These calculated values have been blurred a little, so none is exact.

This section concerns Al_Si at the a-Ti$_{0.62}$Si$_{0.38}$/Si contact (sample 2, plane 1, site 2, neighbours: 3 Ti, 4 Si), whose ΔΦ$_{Bn}$ in approximate HSE06+SOC is 0.3 eV.
Using approximate HSE06 (VASP, unrelaxed, k points: 2), we find that the ΔΦ$_{Bn}$ for substitutional P on Si site 1 (3 Ge and 1 Si neighbors) in layer 1 of the a-Ti$_{0.50}$(Si,Ge)0.50/Si$_{0.5}$Ge$_{0.5}$ interface (sample 15) is about -0.56 eV.
Density functional theory with approximate r2SCAN (VASP, relaxed, k points: 4) puts the ΔΦ$_{Bn}$ for Al_Ge at the a-Ti$_{0.50}$(Si,Ge)0.50/Si$_{0.5}$Ge$_{0.5}$ interface (layer 1, site 2, neighbors: 3 Ti + 2 Ge + 1 Si, sample 10) at about 0.1 eV.
Entry for As_Si at the a-Ti$_{0.50}$Si$_{0.50}$/Si contact (plane 4, site 4, 4 Si neighbours, sample 14): approximate r2SCAN (VASP, relaxed, k points: 4) ΔΦ$_{Bn}$ = about -0.44 eV.
